Surrogate-model predictions

According to estimated r²SCAN+rVV10, P4/nmm PrOI(001) on R-3m RbTmO2(0001) has a work of interfacial separation of 0.15 J m⁻².